Surrogate-model predictions

We ran estimated r2SCAN+rVV10 on cubic SrMg(111)/rhombohedral CuInO2(01-12) (remark: this method failed a lab check: work of separation) and found that its work of separation W_sep is 1.6 J/m².